Surrogate-model predictions

I-42d MgSiAs2(110) on Fd-3m Ge(100) by estimated r²SCAN+rVV10 → work of separation W_sep 0.98 J m-2
orthorhombic CaAg(010)/cubic Fe(110) interface by estimated r²SCAN+rVV10 → work of separation W_sep 2.26 J m-2
A15 Nb3Au(111)/cubic DyH2(111) interface by estimated r²SCAN+rVV10 → work of separation W_sep 2.51 J m-2
bcc W(111)/cubic ZnS(111)B interface by estimated r²SCAN+rVV10 (remark: this method failed a lab check: work of separation) → work of separation W_sep 2.24 J m-2
hexagonal Be(10-11)/hexagonal Zr5Al3C(10-10) interface by estimated r²SCAN+rVV10 → work of separation W_sep 3.07 J m-2
Sr(111) on LiAlO2(100) (γ-LiAlO2 structure) by estimated r²SCAN+rVV10 (remark: this method failed a lab check: a work of adhesion's change between two substrates) → work of separation W_sep 0.36 J m-2
Fm-3m YB12(110) on Fd-3m C(100) by estimated r²SCAN+rVV10 (remark: this method failed a lab check: work of separation) → work of separation W_sep 5.24 J m-2
orthorhombic FeP2(010)/tetragonal MgF2(110) interface by estimated r²SCAN+rVV10 → work of separation W_sep 0.33 J m-2
antifluorite Ir2P(111)/trigonal Mg4Ta2O9(0001) interface by estimated r²SCAN+rVV10 (remark: this method failed a lab check: work of separation) → work of separation W_sep 0.78 J m-2
FeB-type ZrGe(001)/orthorhombic YGe(010) interface by estimated r²SCAN+rVV10 → work of separation W_sep 2.12 J m-2
Fddd TiSi2(001) on P-3m1 CaZn2P2(0001) by estimated r²SCAN+rVV10 (remark: this method failed a lab check: work of separation) → work of separation W_sep 1.4 J m-2
cubic ZrRu(110)/orthorhombic Ca3SiO(100) interface by estimated r²SCAN+rVV10 (remark: this method failed a lab check: work of separation) → work of separation W_sep 1.48 J m-2
P4/mmm MnAl(001) on P212121 BaGeO3(001) by estimated r²SCAN+rVV10 (remark: this method failed a lab check: work of separation) → work of separation W_sep 0.9 J m-2
fcc Pt(100)/cubic ZnSe(100) interface by estimated r²SCAN+rVV10 (remark: this method failed a lab check: work of separation) → work of separation W_sep 2.5 J m-2
orthorhombic Cu3Ge(100)/rhombohedral TlBiTe2(0001) interface by estimated r²SCAN+rVV10 (remark: this method failed a lab check: work of separation) → work of separation W_sep 0.66 J m-2
hexagonal LaGa2(0001)/cubic TiN(100) interface by estimated r²SCAN+rVV10 → work of separation W_sep 1.6 J m-2
tetragonal Mo2B(211)/trigonal Te(10-10) interface by estimated r²SCAN+rVV10 (remark: this method failed a lab check: work of separation) → work of separation W_sep 2.43 J m-2
orthorhombic ZrPtGe(100)/cubic CsPbCl3(100) interface by estimated r²SCAN+rVV10 (remark: this method failed a lab check: work of separation) → work of separation W_sep 1.9 J m-2
Sc(0001) coating on orthorhombic perovskite-structured SrSnO3(001) by estimated r²SCAN+rVV10 (remark: this method failed a lab check: a work of adhesion's change between two substrates) → work of separation W_sep 5.17 J m-2
cubic Fe4N(100)/cubic RuS2(100) interface by estimated r²SCAN+rVV10 (remark: this method failed a lab check: work of separation) → work of separation W_sep 3.34 J m-2
F-43m AlSb(110) on P-43m Cu3TaTe4(110) by estimated r²SCAN+rVV10 → work of separation W_sep 0.67 J m-2
Ce(111) on TaN(11−20) (ε-TaN structure) by estimated r²SCAN+rVV10 (remark: this method has passed no lab check, and failed one on pairs that react) → work of separation W_sep 3.2 J m-2
cubic ZrIr3(100)/tetragonal WB(112) interface by estimated r²SCAN+rVV10 → work of separation W_sep 5.23 J m-2
cubic TiN(100)/trigonal La2O2S(0001) interface by estimated r²SCAN+rVV10 (remark: this method failed a lab check: work of separation) → work of separation W_sep 0.88 J m-2